Surrogate-model predictions

1. monoclinic hafnium oxide, complex of a substitutional calcium impurity at the hafnium site and vanadium at an interstitial site: ML-predicted HSE06 (remark: shallow levels aren't counted) (−3/−2) thermodynamic transition level above the valence band edge 5.39 eV
2. α-quartz SiO2 (space group P3221), C on Si's site next to Cd on Si's site: estimated HSE06 (remark: shallow levels aren't counted) (0/+1) thermodynamic transition level above the valence band edge 0.84 eV
3. m-zirconia, iodine–cobalt complex (I$_{\mathrm{O}}$–Co$_{\mathrm{i}}$): surrogate HSE06 (remark: shallow levels aren't counted) (+2/+3) thermodynamic transition level above the valence band edge 2.44 eV
4. 4H-silicon carbide, boron–tungsten complex (BC–WSi): surrogate HSE06 (remark: shallow levels aren't counted) (−1/0) thermodynamic transition level above the valence band edge 2.76 eV
5. hafnium silicate (space group I4$_{1}$/amd), copper–hydrogen complex (Cu$_{\mathrm{i}}$–H$_{\mathrm{i}}$): ML-estimated HSE06 (remark: shallow levels aren't counted) (+2/+3) thermodynamic transition level above the valence band edge 1.7 eV